Surrogate-model predictions

ML-r²SCAN+rVV10 gives a Zr3Te (100)/ScSb (100) junction an interface separation energy of 1.71 J m-2.

ML-r²SCAN+rVV10 gives a Mo5Si3 (100)/rhombohedral Ga2O3 (10-11) junction (remark: this method failed a lab check: work of separation) an interface separation energy of 3.04 J m-2.

ML-r²SCAN+rVV10 predicts that a BiTi8O7 (010)/TiAl (101) junction has an interface separation energy of 2.4 J m-2.

ML-r²SCAN+rVV10 predicts that an YB2 (11-20)/CrB (010) junction has an interface separation energy of 3.98 J m-2.